Neural-network predictions for possibly hypothetical materials

Q: What does ML-DFT (r2SCAN) give for crystalline AuNb on amorphous HfO2 (remark: a learned potential made the glass)?
A: The ideal work of separation with unrelaxed surfaces is 2.74 J/m^2.

Q: What does ML-DFT (r2SCAN) give for B2O3-ZrO2-GeO2 glass (33.3 mol% ZrO2 and 27.8 mol% GeO2, balance B2O3) (remark: a learned potential made the glass)?
A: The static dielectric constant is 7.7.

Task: estimate the ML-r2SCAN with HSE06 band edges result for N_Se in CdAl4As4Se (R3m, No. 160) (remark: further charges may be stable).
Answer: transition level ε(-1/0) measured from the VBM 0.08 eV

Task: estimate the ML-r2SCAN+rVV10 result for amorphous Al47Pb37Hf16 oxynitride with 47% N (remark: a learned potential made the glass).
Answer: energy of formation -1.93 eV/atom

Q: What does ML-DFT (r2SCAN) give for a (0 0 1) slab of PrZr8Yb4 (I4/mmm, No. 139)?
A: The electron work function is 2.81 eV.

Task: estimate the ML-DFT (r2SCAN) result for Sb in Ti at 650 K.
Answer: grain boundary segregation free energy -0.31 eV

Task: estimate the ML-DFT (r2SCAN) result for Ti2NiGa (I4/mmm, No. 139).
Answer: predicted VBM–CBM gap 0.00 eV

Q: What does ML-r2SCAN+rVV10 with HSE06 band edges give for brookite-type TiO2(001) covered by Be(0001)?
A: The n-SBH is 0.48 eV.

Task: estimate the ML-DFT (r2SCAN) result for a crystalline Ru3Al/amorphous Al2O3 stack, with 4.5 O/nm² at the interface (remark: a learned potential made the glass).
Answer: ideal work of separation with unrelaxed surfaces 1.91 J/m^2

Q: What does ML-DFT (r2SCAN) give for the AlGaAs2(001)/WN interface?
A: The interfacial energy is -1.28 J/m^2.

Q: What does ML-r2SCAN+rVV10 give for monoclinic NbAs2(20-1) on an Ag3Pt(100) (Pm-3m) substrate (remark: this method failed a lab check)?
A: The work of separation W_sep is 2.31 J/m^2.

Q: What does ML-r2SCAN+rVV10 with HSE06 band edges give for Cmcm CaPtO3(010) on Cmce FeSi2(201)?
A: The band offset VBM(CaPtO3) − VBM(FeSi2) is -1.44 eV.